Estimated by a model fitted to DFT

Crystal	Method	Remark	Work of separation [J/m2]
monoclinic BiVO4(010)/orthorhombic Sr3GeO(010)	ML-estimated r2SCAN+rVV10	-	1.58
Pm-3m HfIr3(100) on P4/mmm TiAlN2(001) [rock salt (100)]	ML-estimated r2SCAN+rVV10	-	3.98
hexagonal HfB2(11-20)/orthorhombic PtSi(101)	ML-estimated r2SCAN+rVV10	-	3.83
tetragonal Cr5B3(112)/monoclinic BiVO4(11-1)	ML-estimated r2SCAN+rVV10	this method failed a lab check: work of separation	2.19
orthorhombic HfSi(110)/D88 Ti5Si3(10-10)	ML-estimated r2SCAN+rVV10	-	4.05
cubic Laves phase YPt2(111)/rhombohedral Pt3Te4(0001)	ML-estimated r2SCAN+rVV10	-	1.77
Fm-3m Cs2PtCl6(111) on P63mc InN(0001)B	ML-estimated r2SCAN+rVV10	-	0.71
cubic Laves phase HfMo2(111)/orthorhombic Sr2PdO3(001)	ML-estimated r2SCAN+rVV10	this method failed a lab check: work of separation	1.98
tetragonal CrO2(110)/tetragonal Ba2CaWO6(110)	ML-estimated r2SCAN+rVV10	this method failed a lab check: work of separation	1.81
cubic Li2S(110)/hexagonal BN(0001)	ML-estimated r2SCAN+rVV10	-	0.23
cubic YPd3(110)/hexagonal SrIn2P2(10-10)	ML-estimated r2SCAN+rVV10	this method failed a lab check: work of separation	1.87
tetragonal CuAl2(110)/cubic SrTl(111)	ML-estimated r2SCAN+rVV10	-	1.57
Pm-3m ZrRu(100) on I4/mmm MoSi2(001)	ML-estimated r2SCAN+rVV10	-	5.52
tetragonal InGaSb2(100) [zincblende (110)]/cubic antiperovskite Na3OCl(100)	ML-estimated r2SCAN+rVV10	-	0.93
NiAs-type RhTe(10-10)/cubic Ni3Ge(110)	ML-estimated r2SCAN+rVV10	-	2.32
cubic Pd3Sn(110)/monoclinic YTaO4(001)	ML-estimated r2SCAN+rVV10	this method failed a lab check: work of separation	1.18